Machine-learning estimates for real and hypothetical materials:

According to ML-r2SCAN+U shifted to the HSE06 gap, Nb<sub>2</sub>BaF<sub>7</sub> [P2<sub>1</sub>/c, monoclinic] has an estimated optical absorption onset relative to E<sub>g</sub> of 0.03 eV.
According to ML-r2SCAN+U shifted to the HSE06 gap, RbSrVO4 [P21/m] has an estimated optical absorption onset relative to E<sub>g</sub> of 0.08 eV.